Surrogate-model predictions

* Al, vacancy-mediated B_Al (V_Al partner), fcc: surrogate r2SCAN migration enthalpy 1.37 eV
* HfO2 (space group Pca21), Fe migration by the interstitial mechanism, polar orthorhombic, charge +2: ML-r2SCAN migration enthalpy 2.66 eV
* NiSi, vacancy-mediated Fe_Si (V_Si partner), orthorhombic: surrogate r2SCAN migration barrier 1.73 eV
* In2O3, diffusing Fe interstitials, q = +4, bixbyite: surrogate HSE06 energy barrier for diffusion (excluding formation) 1.19 eV
* zinc-blende ZnTe, interstitially diffusing Ga with charge +1: ML-predicted r2SCAN diffusion barrier 0.98 eV
* Si, Sb interstitial, q = -1, diamond-cubic: ML-predicted r2SCAN hopping barrier for long-range diffusion 0.83 eV
* Si2N2O (space group Cmc21), Pt atom at an interstitial site in the +1 charge state, orthorhombic: estimated r2SCAN migration barrier 0.7 eV
* β-Ga2O3, C on interstitial sites with charge +2: ML-HSE06 energy barrier for diffusion (excluding formation) 1.39 eV
* 4H-SiC, In substituting Si and migrating via a Si vacancy with charge +1: ML-estimated r2SCAN migration barrier 5.77 eV
* ZrSiO4, S_O bound to a nearest-neighbour O vacancy in charge state +2, zircon-type: surrogate HSE06 migration energy 2.38 eV
* GaP, Ni in interstitial configuration in the +1 charge state, zinc-blende: ML-estimated HSE06 hopping barrier for long-range diffusion 0.4 eV
* CdTe (space group F-43m), zirconium migration by the interstitial mechanism, zinc-blende, charge +4: estimated HSE06 rate-limiting migration barrier 1.49 eV
* ZnSe, interstitial Si atoms in charge state +4, zinc-blende: ML-estimated r2SCAN migration barrier 1.93 eV
* rock-salt ZrN, In_N–V_N pair: estimated r2SCAN activation energy for migration 4.2 eV
* zinc-blende AlAs, -2 state of Si(i): ML-HSE06 diffusion barrier 1.03 eV
* HfSiO4 (space group I41/amd), phosphorus hopping via vacancies, zircon-type, on O's site, paired with a vacancy of O, charge +1: surrogate HSE06 migration energy 2.46 eV
* ZnS, As_S-V_S pair in the -1 charge state, zinc-blende: estimated HSE06 energy barrier for diffusion (excluding formation) 2.74 eV
* LaAlO3, Cr in interstitial configuration with charge +2, rhombohedral: surrogate r2SCAN kinetic barrier to long-range diffusion 1.73 eV
* fcc Ir, Ge_Ir + V_Ir complex: ML-predicted r2SCAN migration barrier 2.1 eV
* BAs (space group F-43m), palladium migration by the interstitial mechanism, zinc-blende, charge +1: ML-estimated r2SCAN rate-limiting migration barrier 0.99 eV
* ZrO2 (space group P21/c), diffusing I interstitials with charge +1, monoclinic: ML-predicted r2SCAN hopping barrier for long-range diffusion 2.1 eV
* ZnO (space group P63mc), Ge on Zn moving with a neighbouring V_Zn [0], wurtzite: estimated r2SCAN diffusion barrier 1.72 eV
* Y2O3 (space group Ia-3), Nb_Y–V_Y pair in charge state -1, bixbyite: surrogate r2SCAN migration barrier 3.27 eV
* rhombohedral LiTaO3, Ba atom at an interstitial site carrying total charge +2: estimated r2SCAN migration barrier 2.34 eV
* BeO, +3 state of interstitially diffusing Fe, wurtzite: ML-predicted HSE06 kinetic barrier to long-range diffusion 1.84 eV
* Y3Al5O12, mobile interstitial Sb, q = +5, garnet: ML-estimated HSE06 diffusion barrier 2.1 eV
* TiO2, Co(i)(+2), anatase: surrogate r2SCAN migration barrier 0.83 eV
* GaSb (space group F-43m), interstitial Mn with charge +3, zinc-blende: estimated r2SCAN kinetic barrier to long-range diffusion 0.81 eV
* Ge (space group Fd-3m), +2 state of Br_Ge–V_Ge pair, diamond-cubic: surrogate HSE06 diffusion barrier 1.64 eV
* Al2O3 (space group C2/m), interstitial Ta in charge state +5, θ-phase: ML-estimated r2SCAN migration barrier 2.33 eV
* WSe2 (space group P63/mmc), tantalum migration by the interstitial mechanism, bulk 2H, charge +1: ML-r2SCAN migration energy 1.72 eV
* InGaAs2 (space group P-4m2), Co migration by the interstitial mechanism, ordered zinc-blende, charge +2: ML-estimated r2SCAN rate-limiting migration barrier 0.44 eV